## Ag₂Tb₂Sb (C2/c), neutral Tb vacancy (V_Tb), Tb-rich conditions
ML-r²SCAN results
energy of formation: 2.17 eV

## CsAl(NH2)4 (P4/n), neutral H vacancy, H-rich
ML-r²SCAN results
energy of formation: 1.71 eV

## VFeO₄ (P2/c), neutral O vacancy (Vac_O), O-rich conditions
ML-r²SCAN results
energy of formation: 2.76 eV

## HfZr3Bi2 (Cmmm), neutral Bi vacancy, Bi-rich
ML-r2SCAN+rVV10 results
energy of formation: 3.32 eV